{"compound": "triclinic Zr3Bi2TeO11", "space_group": "P-1", "system": "neutral V_O, O-rich conditions", "method": "ML-r²SCAN", "E_form [eV]": 3.45}
{"compound": "monoclinic Ba2MnS18", "space_group": "C2", "system": "neutral V_Ba, Ba-rich conditions", "method": "ML-r²SCAN+rVV10", "E_form [eV]": 6.96}
{"compound": "monoclinic Eu(OH)2·H2O", "space_group": "P2_1/m", "system": "neutral V_O, O-rich conditions", "method": "ML-r²SCAN", "E_form [eV]": 3.01}
{"compound": "tetragonal Ir3Au2", "space_group": "I4/mmm", "system": "neutral V_Ir, Ir-rich conditions", "method": "ML-r²SCAN", "E_form [eV]": 0.66}
{"compound": "triclinic C26H32B2N2P2", "space_group": "P-1", "system": "neutral V_N, N-rich conditions", "method": "ML-r²SCAN+rVV10", "E_form [eV]": 2.44}
{"compound": "tetragonal MnCoSi", "space_group": "P4/mmm", "system": "neutral V_Mn, Mn-rich conditions", "method": "ML-r²SCAN", "E_form [eV]": 1.39}
{"compound": "monoclinic Li4CoFeS4", "space_group": "Pm", "system": "neutral V_Fe, Fe-rich conditions", "method": "ML-r²SCAN", "E_form [eV]": 1.40}
{"compound": "tetragonal SrIn2ZrN4", "space_group": "I-42m", "system": "neutral V_N, N-rich conditions", "method": "ML-r²SCAN", "E_form [eV]": 1.77}
{"compound": "tetragonal La3AuO4", "space_group": "P4/mmm", "system": "neutral V_O, O-rich conditions", "method": "ML-r²SCAN", "E_form [eV]": 5.61}
{"compound": "rhombohedral SrGeTe2", "space_group": "R-3m", "system": "neutral V_Te, Te-rich conditions", "method": "ML-r²SCAN", "E_form [eV]": 2.98}
{"compound": "orthorhombic Ba7Li7Zr4N8", "space_group": "Cmcm", "system": "neutral V_N, N-rich conditions", "method": "ML-r²SCAN", "E_form [eV]": 3.60}
{"compound": "cubic K4PaU3O12", "space_group": "Im-3m", "system": "neutral V_O, O-rich conditions", "method": "ML-r²SCAN+U", "E_form [eV]": 5.63}
{"compound": "tetragonal Li2BeSnSe4", "space_group": "I-4", "system": "neutral V_Se, Se-rich conditions", "method": "ML-r²SCAN", "E_form [eV]": 2.02}
{"compound": "monoclinic Y4Ga2O9", "space_group": "P2_1/c", "system": "neutral V_Ga, Ga-rich conditions", "method": "ML-r²SCAN", "E_form [eV]": 8.18}
{"compound": "Ni3PdCu4", "space_group": "P21/m", "system": "neutral Pd vacancy, Pd-rich", "method": "ML-r²SCAN", "E_form [eV]": 1.53}
{"compound": "orthorhombic La3Pd2Si9", "space_group": "Imm2", "system": "neutral V_Pd, Pd-rich conditions", "method": "ML-r²SCAN", "E_form [eV]": 2.16}